Machine-learning estimates, not calculations

* tetragonal iron platinum (001) on a tetragonal hafnium oxide (101) substrate: ML-estimated r2SCAN+rVV10 (remark: this method failed a lab check: work of separation) W_sep 1.8 J/m²
* hexagonal cadmium (0001) on a cubic aluminum arsenide (111)A substrate: ML-estimated r2SCAN+rVV10 (remark: this method failed a lab check: work of separation) W_sep 0.92 J/m²
* tetragonal CoPt (001) on a tetragonal cobalt distannide (110) substrate: ML-estimated r2SCAN+rVV10 W_sep 3.18 J/m²
* tetragonal potassium uranate (001) on an orthorhombic tetraindium triselenide (010) substrate: ML-estimated r2SCAN+rVV10 W_sep 0.19 J/m²
* Fd-3m HfMo2(111) on Pm-3m YZn(100): ML-estimated r2SCAN+rVV10 W_sep 3.81 J/m²
* η′-Cu6Sn5 (110) on an orthorhombic Ca3VN3 (001) substrate: ML-estimated r2SCAN+rVV10 (remark: this method failed a lab check: work of separation) W_sep 1.55 J/m²
* tetragonal CuAu (001) on an α-BiTaO4 (010) substrate: ML-estimated r2SCAN+rVV10 (remark: this method failed a lab check: work of separation) W_sep 1.16 J/m²
* cubic SrTl (111) on a trigonal titanium disulfide (0001) substrate: ML-estimated r2SCAN+rVV10 (remark: this method failed a lab check: work of separation) W_sep 1.56 J/m²